Formula; Symmetry; Theory; Estimated band gap [eV]
N₁₈H₆Se₃; P2₁; ML-r2SCAN+rVV10; 3.14
IrNa₂F₆; P3̄1m; ML-r²SCAN; 0.52
MgTiIrCu; F-43m; ML-r²SCAN; 0.00
AgY₂Te₄; P4̄m2; ML-r2SCAN+rVV10; 0.00